Estimates, from a fitted model

ML-estimated volume per atom V₀ [Å³ per atom]
Bi1.8Sb0.2Te1.22Se0.98S0.74: 29.9
Bi2I0.02S1.0632Se0.056Te1.8199: 31.0
H7Pd2NBrC4Cl: 12.77
HK2O4V: 15.21
InIr2Mn: 15.31
BaGdRbS3: 29.2
SrCu0.06Pd0.94Sn3 [I4mm]: 25.7
C4F3FeO4Ta: 16.04
H2CuC4N4: 12.75
Yb7YCl12: 26.2
Na3ZrH2SO5F5: 12.27
As3H4OS6Sc: 18.96
RbReP0.9As0.1O4: 16.56
BBa3F5K: 21.2
F2Ga4Mn5O10: 11.34
Ag0.94Tl0.06GaS2: 21.6